| formula | space group | theory | result |
|---|---|---|---|
| CsTlGa2Br8 | R-3, #148 | ML-r2SCAN+rVV10 shifted to the HSE06 gap | direct absorption at 589 nm 0.0 per μm |
| Na3La2(BS3)3 | P1 | ML-DFT (r2SCAN) | highest polar longitudinal frequency 859 cm-1 |